Estimated by a model fitted to DFT

Au(111)/ZnTiO$_3$(0001) / ML-predicted r2SCAN+rVV10 (remark: this method failed a lab check: a work of adhesion's change between two substrates) / W$_{sep}$: 0.91 J/m2
Sr(001)/Ti$_2$N(110) / ML-predicted r2SCAN+rVV10 (remark: this method has passed no lab check, and failed one on pairs that react) / W$_{sep}$: 1.54 J/m2
CuAl$_2$(211) [I4/mcm]/HfPdSn(110) [F$\bar{4}$3m] junction / ML-predicted r2SCAN+rVV10 (remark: this method failed a lab check: work of separation) / W$_{sep}$: 2.66 J/m2
Pd(110) [Fm$\bar{3}$m]/Ru$_5$Si$_3$(100) [Pbam] junction / ML-predicted r2SCAN+rVV10 / W$_{sep}$: 4.36 J/m2
LaMg$_3$(110) [Fm$\bar{3}$m]/InSb(110) [F$\bar{4}$3m] junction / ML-predicted r2SCAN+rVV10 (remark: this method failed a lab check: work of separation) / W$_{sep}$: 1.37 J/m2
GeTe(110) [Fm$\bar{3}$m]/RbNdS$_2$(10$\bar{1}$4) [R$\bar{3}$m] junction / ML-predicted r2SCAN+rVV10 / W$_{sep}$: 0.44 J/m2
VP(10$\bar{1}$0) [P6$_3$/mmc]/BaMoO$_3$(100) [Pm$\bar{3}$m] junction / ML-predicted r2SCAN+rVV10 / W$_{sep}$: 1.64 J/m2
AuBr(001) [P4$_2$/ncm]/SrS$_2$(001) [I4/mcm] junction / ML-predicted r2SCAN+rVV10 / W$_{sep}$: 0.2 J/m2
TiB(001) [Pnma]/Lu(0001) [P6$_3$/mmc] junction / ML-predicted r2SCAN+rVV10 / W$_{sep}$: 4.13 J/m2
Fm-3m ScN(100) on P63/mmc BN(0001) / ML-predicted r2SCAN+rVV10 / W$_{sep}$: 0.33 J/m2
Mo$_3$Si(100) [Pm$\bar{3}$n]/TaS$_3$(10$\bar{1}$) [P2$_1$/m] junction / ML-predicted r2SCAN+rVV10 / W$_{sep}$: 2.31 J/m2
V(100) [Im$\bar{3}$m]/InP(100) [F$\bar{4}$3m] junction / ML-predicted r2SCAN+rVV10 (remark: this method failed a lab check: work of separation) / W$_{sep}$: 3.63 J/m2